Machine-learning estimates, not calculations

Ba(110) on TiSi2(111) (C49 structure) by ML-predicted r2SCAN+rVV10 (remark: this method has passed no lab check, and failed one on pairs that react) => interfacial work of separation 1.9 J/m2
Pm-3m Pd3Sn(100) on I-42d CuInSe2(110) by ML-predicted r2SCAN+rVV10 (remark: this method failed a lab check: work of separation) => interfacial work of separation 1.8 J/m2
P6_3/mmc Hf(10-11) on P6_3/mmc Ti3Al(0001) by ML-predicted r2SCAN+rVV10 => interfacial work of separation 3.8 J/m2
Fm-3m Co2FeAl(100) on I4/mmm TiAl3(001) by ML-predicted r2SCAN+rVV10 => interfacial work of separation 5.6 J/m2
Pnma Sr3GeO(100) on R-3c AlF3(10-14) by ML-predicted r2SCAN+rVV10 => interfacial work of separation 1 J/m2
F-43m AlP(111)A on P-3m1 ThCu2P2(0001) by ML-predicted r2SCAN+rVV10 => interfacial work of separation 1.4 J/m2
P6_3/mmc Co(10-10) on Fd-3m ZrMo2(110) by ML-predicted r2SCAN+rVV10 => interfacial work of separation 4.4 J/m2
CuPd(110)–orthorhombic perovskite-type SrSnO3(001) interface by ML-predicted r2SCAN+rVV10 (remark: this method failed a lab check: a work of adhesion's change between two substrates) => interfacial work of separation 1.5 J/m2
P6_3/mmc Cr2AlC(0001) on Pm-3n V3Ge(100) by ML-predicted r2SCAN+rVV10 => interfacial work of separation 5.2 J/m2
Fm-3m Cs2SnCl6(110) on P2/c ScNbO4(110) by ML-predicted r2SCAN+rVV10 => interfacial work of separation 0.3 J/m2
I4_1/a SrWO4(001) on Pnma BeAl2O4(101) by ML-predicted r2SCAN+rVV10 => interfacial work of separation 1.5 J/m2
Pm-3m TiRe(100) on F-43m AlAs(110) by ML-predicted r2SCAN+rVV10 (remark: this method failed a lab check: work of separation) => interfacial work of separation 3.5 J/m2
P6/mmm AlB2(0001) on R-3m Sr3P2O8(0001) by ML-predicted r2SCAN+rVV10 (remark: this method failed a lab check: work of separation) => interfacial work of separation 0.5 J/m2
Pm-3m Ba3SnO(110) on Pbcn CaNb2O6(010) by ML-predicted r2SCAN+rVV10 (remark: this method failed a lab check: work of separation) => interfacial work of separation 1 J/m2
P6_222 TaGe2(10-10) on P4/nmm Ba2OTe(001) by ML-predicted r2SCAN+rVV10 (remark: this method failed a lab check: work of separation) => interfacial work of separation 1 J/m2
P4mm PbTiO3(210) on R-3m Cs2O(10-14) by ML-predicted r2SCAN+rVV10 => interfacial work of separation 1.7 J/m2